Estimates for ideal, clean interfaces

{"compound": "Pna21 LiB3O5(100) on F-43m CdTe(110)", "method": "estimated r2SCAN+rVV10", "work per unit area to separate the interface into two free surfaces [J m⁻²]": 0.4}
{"compound": "Cd(0001)/TaN(10−10) (tungsten carbide structure) interface", "method": "estimated r2SCAN+rVV10", "remark": "this method has passed no lab check, and failed one on pairs that react", "reversible work per unit area to separate the interface into two free surfaces [J m⁻²]": 0.95}
{"compound": "I4/mcm Mo2B(001) on Fm-3m NaBr(100)", "method": "estimated r2SCAN+rVV10", "remark": "this method failed a lab check: work of separation", "work per unit area to separate the interface into two free surfaces [J m⁻²]": 0.58}
{"compound": "C15 ScNi2(110) deposited on rhombohedral SrCN2(01-12)", "method": "estimated r2SCAN+rVV10", "remark": "this method failed a lab check: work of separation", "work per unit area to separate the interface into two free surfaces [J m⁻²]": 1.45}
{"compound": "tetragonal YSi2(001) deposited on tetragonal TiAl(001)", "method": "estimated r2SCAN+rVV10", "work per unit area to separate the interface into two free surfaces [J m⁻²]": 5.01}
{"compound": "tetragonal Ba3In2O6(001) deposited on tetragonal Cu2ZnSiTe4(001)", "method": "estimated r2SCAN+rVV10", "work per unit area to separate the interface into two free surfaces [J m⁻²]": 0.75}
{"compound": "hcp Er(0001) deposited on cubic MgAu(110)", "method": "estimated r2SCAN+rVV10", "work per unit area to separate the interface into two free surfaces [J m⁻²]": 2.42}
{"compound": "hexagonal WC(11-20) deposited on tetragonal Sn(110)", "method": "estimated r2SCAN+rVV10", "work per unit area to separate the interface into two free surfaces [J m⁻²]": 2.67}
{"compound": "cubic LaRu2(100) deposited on monoclinic ZrTe3(001)", "method": "estimated r2SCAN+rVV10", "work per unit area to separate the interface into two free surfaces [J m⁻²]": 1.78}
{"compound": "TaN(11-20) (P-62m) deposited on WC-type MoP(10-10)", "method": "estimated r2SCAN+rVV10", "work per unit area to separate the interface into two free surfaces [J m⁻²]": 1.33}
{"compound": "Pm-3m MgPd(110) on Pnma LaFeO3(100)", "method": "estimated r2SCAN+rVV10", "remark": "this method failed a lab check: work of separation", "work per unit area to separate the interface into two free surfaces [J m⁻²]": 1.75}
{"compound": "Fm-3m Mg2Sn(111) on P63/mmc LaSeF(0001)", "method": "estimated r2SCAN+rVV10", "work per unit area to separate the interface into two free surfaces [J m⁻²]": 0.9}
{"compound": "cubic PbTe(110) deposited on cubic CaTe(100)", "method": "estimated r2SCAN+rVV10", "work per unit area to separate the interface into two free surfaces [J m⁻²]": 0.48}
{"compound": "Ti(0001)/V2C(111) (ζ-Fe2N type) interface", "method": "estimated r2SCAN+rVV10", "remark": "this method has passed no lab check, and failed one on pairs that react", "reversible work per unit area to separate the interface into two free surfaces [J m⁻²]": 4.57}
{"compound": "monoclinic SrBi2O4(100) deposited on orthorhombic GaO2H(100)", "method": "estimated r2SCAN+rVV10", "work per unit area to separate the interface into two free surfaces [J m⁻²]": 0.33}
{"compound": "L21 Co2FeAl(110) deposited on tetragonal CuAu(001)", "method": "estimated r2SCAN+rVV10", "work per unit area to separate the interface into two free surfaces [J m⁻²]": 3.66}
{"compound": "cubic TiIr3(110) deposited on hexagonal LaSeF(10-10)", "method": "estimated r2SCAN+rVV10", "remark": "this method failed a lab check: work of separation", "work per unit area to separate the interface into two free surfaces [J m⁻²]": 1.09}
{"compound": "orthorhombic SrNbO3(100) deposited on hexagonal YB2(11-20)", "method": "estimated r2SCAN+rVV10", "work per unit area to separate the interface into two free surfaces [J m⁻²]": 2.96}
{"compound": "cubic Yb(100) deposited on cubic ZrRh3(110)", "method": "estimated r2SCAN+rVV10", "work per unit area to separate the interface into two free surfaces [J m⁻²]": 3.35}
{"compound": "hexagonal Ti2AlC(0001) deposited on orthorhombic Ag2SO4(011)", "method": "estimated r2SCAN+rVV10", "remark": "this method failed a lab check: work of separation", "work per unit area to separate the interface into two free surfaces [J m⁻²]": 3.05}
{"compound": "tetragonal PbTiO3(100) deposited on orthorhombic InS(100)", "method": "estimated r2SCAN+rVV10", "work per unit area to separate the interface into two free surfaces [J m⁻²]": 0.6}
{"compound": "tetragonal V3B2(100) deposited on orthorhombic BaPd(010)", "method": "estimated r2SCAN+rVV10", "work per unit area to separate the interface into two free surfaces [J m⁻²]": 1.99}
{"compound": "Pm-3m YMg(100) on Fm-3m Ca(111)", "method": "estimated r2SCAN+rVV10", "work per unit area to separate the interface into two free surfaces [J m⁻²]": 1.31}
{"compound": "TiAl(101)/HfSi(111) (FeB type) interface", "method": "estimated r2SCAN+rVV10", "remark": "this method has passed no lab check, and failed one on pairs that react", "reversible work per unit area to separate the interface into two free surfaces [J m⁻²]": 3.08}
{"compound": "ε-GaSe(0001) deposited on orthorhombic AlInN2(110) [wurtzite (10-10)]", "method": "estimated r2SCAN+rVV10", "work per unit area to separate the interface into two free surfaces [J m⁻²]": 0.42}
{"compound": "I41/amd Mg2NF(001) on F-43m SiC(110)", "method": "estimated r2SCAN+rVV10", "work per unit area to separate the interface into two free surfaces [J m⁻²]": 2.25}
{"compound": "1T-PdTe2(0001) deposited on orthorhombic Y4C5(110)", "method": "estimated r2SCAN+rVV10", "work per unit area to separate the interface into two free surfaces [J m⁻²]": 1.46}
{"compound": "tetragonal BiOBr(001) deposited on orthorhombic Sr2Si(001)", "method": "estimated r2SCAN+rVV10", "work per unit area to separate the interface into two free surfaces [J m⁻²]": 0.68}
{"compound": "L10 NbIr(101) deposited on cubic InSb(110)", "method": "estimated r2SCAN+rVV10", "remark": "this method failed a lab check: work of separation", "work per unit area to separate the interface into two free surfaces [J m⁻²]": 1.84}
{"compound": "body-centered tetragonal In(001) deposited on hexagonal InGaO3(10-12)", "method": "estimated r2SCAN+rVV10", "remark": "this method failed a lab check: work of separation", "work per unit area to separate the interface into two free surfaces [J m⁻²]": 1.2}
{"compound": "P-4m2 AlGaAs2(100) [zincblende (110)] on Pnma SrTa2O6(100)", "method": "estimated r2SCAN+rVV10", "work per unit area to separate the interface into two free surfaces [J m⁻²]": 1.52}
{"compound": "fcc Au(111) deposited on tetragonal Ta2Ni(211)", "method": "estimated r2SCAN+rVV10", "work per unit area to separate the interface into two free surfaces [J m⁻²]": 4.16}